{"formula": "CsCl(110) (Pm-3m)/LaP(100) (Fm-3m) stack", "xc": "ML-r²SCAN+rVV10", "remark": "this method failed a lab check", "work of separation [J/m²]": 0.38}
{"formula": "LaCd(110) (Pm-3m)/IrAs3(100) (Im-3) stack", "xc": "ML-r²SCAN+rVV10", "remark": "this method failed a lab check", "work of separation [J/m²]": 2.57}
{"formula": "MgO(100) (Fm-3m)/PtAs2(100) (Pa-3) stack", "xc": "ML-r²SCAN+rVV10", "remark": "this method failed a lab check", "work of separation [J/m²]": 0.45}
{"formula": "P-3m1 SiTe2(0001) on R-3 ZnSnF6(01-12)", "xc": "ML-r²SCAN+rVV10", "remark": "this method failed a lab check", "work of separation [J/m²]": 0.16}
{"formula": "BaGeF6(10-10) (R-3m)/TaC(100) (Fm-3m) stack", "xc": "ML-r²SCAN+rVV10", "remark": "this method failed a lab check", "work of separation [J/m²]": 0.61}
{"formula": "Pnma GeS(001) on P21/c Ba2TiO4(10-1)", "xc": "ML-r²SCAN+rVV10", "remark": "this method failed a lab check", "work of separation [J/m²]": 0.71}
{"formula": "CoAl(110) (Pm-3m)/CuAlS2(101) (I-42d) stack", "xc": "ML-r²SCAN+rVV10", "remark": "this method failed a lab check", "work of separation [J/m²]": 1.52}
{"formula": "Pm-3m Ti3InN(100) on Pc Ag2ZnSiS4(010)", "xc": "ML-r²SCAN+rVV10", "remark": "this method failed a lab check", "work of separation [J/m²]": 1.80}
{"formula": "Ar(100) (Fm-3m)/Te2O5(100) (P21) stack", "xc": "ML-r²SCAN+rVV10", "remark": "this method failed a lab check", "work of separation [J/m²]": 0.12}
{"formula": "Ti2AlN(0001) (P63/mmc)/BAs(110) (F-43m) stack", "xc": "ML-r²SCAN+rVV10", "remark": "this method failed a lab check", "work of separation [J/m²]": 3.73}
{"formula": "Y2BiO2(101) (I4/mmm)/PbS(100) (Fm-3m) stack, lattice match 2", "xc": "ML-r²SCAN+rVV10", "remark": "this method failed a lab check", "work of separation [J/m²]": 0.84}
{"formula": "Fd-3m Ge(100) on I-4 ZnIn2Te4(001), fit 2", "xc": "ML-r²SCAN+rVV10", "remark": "this method failed a lab check", "work of separation [J/m²]": 1.03}
{"formula": "ZnS(10-10) (P63mc) [4H polytype]/Al2O3(0001) (R-3c) stack", "xc": "ML-r²SCAN+rVV10", "remark": "this method failed a lab check", "work of separation [J/m²]": 0.89}
{"formula": "P-4m2 InGaP2(100) [zincblende (110)] on C2/m BiSe2(100)", "xc": "ML-r²SCAN+rVV10", "remark": "this method failed a lab check", "work of separation [J/m²]": 1.07}
{"formula": "Nb3Al2C(110) (P4132)/SnO(001) (P4/nmm) stack", "xc": "ML-r²SCAN+rVV10", "remark": "this method failed a lab check", "work of separation [J/m²]": 1.23}
{"formula": "Pt(110) (Fm-3m)/MgH2(110) (P42/mnm) stack, lattice match 2", "xc": "ML-r²SCAN+rVV10", "remark": "this method failed a lab check", "work of separation [J/m²]": 2.47}
{"formula": "LaPd3(100) (Pm-3m)/Bi2MgO6(100) (P42/mnm) stack", "xc": "ML-r²SCAN+rVV10", "remark": "this method failed a lab check", "work of separation [J/m²]": 3.88}
{"formula": "Rb2HgO2(001) (I4/mmm)/ZnSb(010) (Pbca) stack", "xc": "ML-r²SCAN+rVV10", "remark": "this method failed a lab check", "work of separation [J/m²]": 0.18}
{"formula": "CaO(100) (Fm-3m)/CaPtO3(010) (Cmcm) stack", "xc": "ML-r²SCAN+rVV10", "remark": "this method failed a lab check", "work of separation [J/m²]": 1.40}
{"formula": "Pm-3m TmAu(111) on Fm-3m ZrO2(111)", "xc": "ML-r²SCAN+rVV10", "remark": "this method failed a lab check", "work of separation [J/m²]": 1.70}
{"formula": "AlN(10-10) (P63mc)/PtSi(101) (Pnma) stack", "xc": "ML-r²SCAN+rVV10", "remark": "this method failed a lab check", "work of separation [J/m²]": 2.25}
{"formula": "Pr2O3(110) (Ia-3)/SrAgP(0001) (P63/mmc) stack", "xc": "ML-r²SCAN+rVV10", "remark": "this method failed a lab check", "work of separation [J/m²]": 1.15}
{"formula": "CaMoO4(101) (I41/a)/BN(110) (F-43m) stack", "xc": "ML-r²SCAN+rVV10", "remark": "this method failed a lab check", "work of separation [J/m²]": 0.74}
{"formula": "P63mc InN(11-20) on Pmc21 AlGaN2(010) [wurtzite (10-10)]", "xc": "ML-r²SCAN+rVV10", "remark": "this method failed a lab check", "work of separation [J/m²]": 1.96}